- PbCa2O4(010) surface (space group Pbam, no. 55): ML-r2SCAN ionization energy 5.37 eV
- bismuth oxide(0001) surface (space group P31c, no. 159): ML-r2SCAN ionization energy 5.46 eV
- Ba2Se3(011) surface (space group Pnma, no. 62): ML-r2SCAN+rVV10 ionization energy 4.15 eV
- BaMg2F6(10-11) surface (space group P-31m, no. 162): ML-r2SCAN ionization energy 8.40 eV